Machine-learning estimates for possibly hypothetical materials (not first-principles results).

Within ML-DFT-r2SCAN, La3AgIn3 in C2/m is found to have an intraband plasma frequency of 1.9 eV. Within ML-DFT-r2SCAN, Sb2RhIr3Si4 in P-4m2 is found to have an intraband plasma frequency of 4.3 eV. Within ML-DFT-r2SCAN, Cu1 Ti3 in P3m1 is found to have an intraband plasma frequency of 2.2 eV. Er9 Ga1 Pd6 Sc3 in Pmmm was studied in ML-DFT-r2SCAN, where its intraband plasma frequency equals 2.3 eV. Within ML-r2SCAN+rVV10, HfCo2Bi in P63/mmc is found to have an intraband plasma frequency of 2.5 eV. Ba2 Ge4 Ti3 in P2_1/c was studied in ML-DFT-r2SCAN, where its intraband plasma frequency equals 1.3 eV. Sc2NbV2SbC2 in P1 was studied in ML-DFT-r2SCAN, where its intraband plasma frequency equals 1.9 eV. Au5 Cr2 Ru6 Y5 in P-3m1 was studied in ML-DFT-r2SCAN, where its intraband plasma frequency equals 2.7 eV.